Machine-learning estimates, not calculations

[ML-HSE06] cubic BAs (space group F-43m), Nb_B-O_As pair (remark: shallow levels aren't counted): location of ε(+1/0) above the valence band edge = 1.08 eV